# Learned estimates of DFT results (not calculations)

When rhombohedral ZnSnF6(01-12) with an antifluorite Ir2P(111) overlayer is calculated with ML-r2SCAN+rVV10 (remark: this method failed a lab check), the work of interfacial separation is 0.3 J/m^2.
We ran ML-r2SCAN+D3 on amorphous As24S58Sb18 (remark: a learned potential made the glass) and found that its predicted Eg excluding tail states is 1.9 eV.
When the (010) surface plane of orthorhombic Sc3W2Ge3 (scandium tungsten germanide) [Cmcm] is calculated with ML-r²SCAN, the surface energy γ is 1.2 J/m^2.
When orthorhombic Mg8Ag5O16 (magnesium silver oxide) [Pmmm] is calculated with ML-HSE06, the predicted electronic band gap is 0.6 eV.
We ran ML-r²SCAN on Mg4Cu2In2As [I4/mmm] and found that its plasma frequency ωp is 5.6 eV.
When an AlP0.6875As0.3125/AlP0.5625As0.4375 heterostructure (substrate: Zn0.375Cd0.625Se(001)) is calculated with ML-HSE06+SOC (remark: this method failed a lab check), the valence-band edge of the first layer above that of the second layer is 0.0 eV.
When orthorhombic Nb2BeSi (niobium beryllium silicide) [Amm2] is calculated with ML-r²SCAN, the formation enthalpy is -0.6 eV atom⁻¹.
When Cl on O's site in BaWTeO5F2 [P21/c] (in the growth that favours it most) is calculated with ML-r2SCAN with HSE06 band edges (remark: further charges may be stable), the formation energy (EF = Eg/2) is 1.0 eV.
When tetragonal SrGa2ThO6 (strontium gallium thorium oxide) [I4/mmm] is calculated with ML-r²SCAN, the ε_elec from r2SCAN is 4.4.
When the (112) surface plane of tetragonal SrAl4Si3 (strontium aluminum silicide) [P4/mmm] is calculated with ML-r²SCAN, the work function Φ is 4.0 eV.
We ran an ML model of a dielectric-dependent hybrid+SOC on a Pb0.5Sr0.5SnO3/BaTi0.75Zr0.25O3 heterostructure (substrate: KTaO3(001)) (remark: this method failed a lab check) and found that its valence-band edge of the first layer above that of the second layer is 0.5 eV.
We ran ML-r2SCAN+rVV10 on Pb(001)/TaB(111) (CrB type) (remark: this method failed a lab check) and found that its work of separation (WoS) is 1.7 J/m^2.
When crystalline MoOs on amorphous ZrO2 is calculated with ML-r²SCAN (remark: a learned potential made the glass; this method failed a lab check), the effective metal work function is 4.2 eV.
We ran ML-r2SCAN+rVV10 on B2 VTc(100) with a fcc Pd(111) overlayer (remark: this method failed a lab check) and found that its work of interfacial separation is 5.0 J/m^2.
When tetragonal ReGaSb (rhenium gallium antimonide) [P4/nmm] is calculated with ML-r²SCAN (remark: without LO-TO splitting), the highest-frequency Γ mode without LO–TO splitting is 256 cm^-1.
We ran ML-r2SCAN+rVV10 on monoclinic Na3 O10 P1 Rb6 Sb2 [P2_1/c] and found that its mh* is 14 m_e.
When amorphous Nb0.53Ti0.47O2.265 is calculated with ML-r²SCAN (remark: a learned potential made the glass), the ε(0) is 28.
We ran ML-r²SCAN on amorphous Al60Si40 oxynitride with 39% N (remark: a learned potential made the glass) and found that its energy of formation is -2.2 eV atom⁻¹.
When orthorhombic RuSb2(010) on monoclinic ZnSiO3(110) is calculated with ML-r2SCAN+rVV10 with HSE06 band edges, the valence-band edge of the film above that of the substrate is 3.0 eV.
When TaZrIr4Zn2 [P4/mmm] is calculated with ML-r²SCAN, the plasma frequency ωp is 4.3 eV.
When NaZn2TcN4 [Pmn21] is calculated with ML-HSE06, the predicted electronic band gap is 2.5 eV.
We ran ML-r²SCAN on amorphous Zr0.5Ta0.27Hf0.23O2.135 (remark: a learned potential made the glass) and found that its ε(0) is 21.
When InSeS5 [P1] is calculated with ML-r2SCAN and r2SCAN+rVV10, the high-frequency dielectric constant ε∞ is 5.7.
When orthorhombic Al8 Cu4 Si1 [Immm] is calculated with ML-r²SCAN, the bulk resistivity at room temperature is 10 μΩ·cm.